{"compound": "Ca2HgGe(221) surface", "space_group": "No. 225", "method": "ML-r2SCAN meta-GGA", "VBM depth below vacuum [eV]": 3.08}